These calculated values have been blurred a little, so none is exact.

The approximate HSE06 hybrid DFT data give the binding energy (positive if they attract) (between neutral defects) for a Mg–S defect pair (Mg$_{\mathrm{In}}$–S$_{\mathrm{P}}$) in InP (indium phosphide) as about 2.06 eV.
The table lists the approximate HSE06 hybrid DFT binding energy (positive if they attract) (between neutral defects) for a Sc–vacancy defect pair (Sc$_{\mathrm{Ti}}$–v$_{\mathrm{O}}$) in tetragonal SrTiO$_{3}$ (I4/mcm) (remark: sensitive to the host's soft mode; the perfect host can distort, which the reference lacks) as about 2.9 eV.
The short answer is that the approximate HSE06 hybrid DFT binding energy (positive if they attract) (between neutral defects) for an O–H defect pair (O$_{\mathrm{N}}$–H$_{\mathrm{i}}$) in AlN (aluminum nitride) is about 3.8 eV.
System: Sn on Ge's site next to interstitial O in diamond-cubic Ge (Fd-3m); functional: approximate HSE06 hybrid DFT; binding energy (positive if they attract) (between neutral defects): about 0.1 eV.
At the approximate HSE06 hybrid DFT level, the binding energy (positive if they attract) (between neutral defects) for a Mg–Y defect pair (Mg$_{\mathrm{Zr}}$–Y$_{\mathrm{Zr}}$) in monoclinic ZrO$_{2}$ (P2$_{1}$/c) is 0.5 eV.
